Surrogate-model predictions

ML-predicted HSE06 predicts that the W_Ca-V_F pair in CaF2 (Fm-3m) has an energy lowering upon pairing, W_Ca(+2) + v_F(+1) → W_Ca–v_F(+3) of -0.84 eV. ML-HSE06 gives the Al_Zr-Na_i pair in monoclinic ZrO2 a neutral complex dissociation energy of 5.18 eV. estimated HSE06 predicts that the nearest-neighbour pair of the Sc_La substitutional defect and a single W atom replacing La in hexagonal La2O3 has a Fermi-level-dependent binding energy at mid-gap of 0.46 eV. surrogate HSE06 predicts that Al at a site normally held by Mg and a single Cl atom replacing O on neighbouring sites in periclase (MgO) has a complex binding energy for total charge 0 of 0.34 eV.